Estimated by a model fitted to DFT

Compound & Method & Remark & W$_{sep}$ [J m⁻²] \\
\hline
Cr (111) (Im$\bar{3}$m) deposited on RbPrSe$_2$ (0001) (R$\bar{3}$m) & estimated r2SCAN+rVV10 & this method failed a lab check: work of separation & 0.45 \\
W(110) on TeO2(101) (paratellurite structure) & estimated r2SCAN+rVV10 & this method failed a lab check: a work of adhesion's change between two substrates & 2.91 \\